SrBePO4F in P21/c by ML-r²SCAN+rVV10 -> m_h 9.9 m_0
Rh (001) on a B-terminated Mo2B (001) substrate by ML-r²SCAN+rVV10 (remark: this method failed a lab check) -> reversible work per unit area to separate the interface into two free surfaces 5.35 J/m^2